| compound | theory | remark | estimated optical band gap (Tauc) [eV] |
|---|---|---|---|
| amorphous Ta₃₅Se₄₉Te₁₆ | ML-r2SCAN with HSE06's shift | a learned potential made the glass; this method failed a lab check | 1.8 |
| amorphous Se71Bi24Li5 oxide | ML-r2SCAN with HSE06's shift | a learned potential made the glass; this method failed a lab check | 4.3 |
| amorphous 51.5Al₂O₃–30.3HfO₂–18.2ZrO₂ (mol%) | ML-r2SCAN with HSE06's shift | a learned potential made the glass; this method failed a lab check | 5.7 |
| amorphous Ta42Nb28Si20P10 oxide | ML-r2SCAN with HSE06's shift | a learned potential made the glass; this method failed a lab check | 4.5 |
| amorphous Si₂₈Te₅₀Se₂₂ | ML-r2SCAN with HSE06's shift | a learned potential made the glass; this method failed a lab check | 1.2 |
| amorphous As30Ga7Se63 | ML-r2SCAN with HSE06's shift | a learned potential made the glass; this method failed a lab check | 1.5 |
| amorphous 75.3HfO₂–17.2SrO–7.5Lu₂O₃ (mol%) | ML-r2SCAN with HSE06's shift | a learned potential made the glass; this method failed a lab check | 5.5 |
| amorphous 64.6ZnO–20.5WO₃–12.3GeO₂–2.6K₂O (mol%) | ML-r2SCAN with HSE06's shift | a learned potential made the glass; this method failed a lab check | 3.8 |